# A fitted model's guesses for materials that may not exist (not calculations)

* junction between PbSn₀.₂₅Zr₀.₇₅O₃ and LaLu₀.₇₅In₀.₂₅O₃, pseudomorphic on Ba₀.₅Pb₀.₅TiO₃(001): an ML model of a dielectric-dependent hybrid + SOC (remark: this method failed a lab check) valence band offset of PbZr₀.₇₅Sn₀.₂₅O₃ with respect to LaIn₀.₂₅Lu₀.₇₅O₃ 0.22 eV
* junction between Pb₀.₅Ba₀.₅HfO₃ and Pb₀.₅Sr₀.₅HfO₃, pseudomorphic on Ba₀.₅Pb₀.₅SnO₃(001): an ML model of a dielectric-dependent hybrid + SOC (remark: this method failed a lab check) valence band offset of Ba₀.₅Pb₀.₅HfO₃ with respect to Sr₀.₅Pb₀.₅HfO₃ -0.27 eV
* junction between β-Al₀.₅In₀.₂₅Ga₁.₂₅O₃ and β-Ga₁.₂₅Al₀.₇₅O₃, pseudomorphic on β-AlGaO₃(001): an ML model of a dielectric-dependent hybrid + SOC (remark: this method failed a lab check) valence band offset of β-Al₀.₅In₀.₂₅Ga₁.₂₅O₃ with respect to β-Al₀.₇₅Ga₁.₂₅O₃ 0.18 eV
* junction between Pb₀.₅Ba₀.₅SnO₃ and SrSnO₃, pseudomorphic on BaSn₀.₅Ti₀.₅O₃(001): an ML model of a dielectric-dependent hybrid + SOC (remark: this method failed a lab check) valence band offset of Ba₀.₅Pb₀.₅SnO₃ with respect to SrSnO₃ 0.60 eV